# Values estimated by a neural network for real and hypothetical materials (not simulated directly)

Calculations on the (20-21) surface of Y6NiMg2 (P-62m) with ML-r2SCAN yield a specific surface energy of 0.99 J/m2. Calculations on a (103) slab of HfTa4Mo4Pd2C8 (I-42m) with ML-r2SCAN yield a specific surface energy of 2.34 J/m2.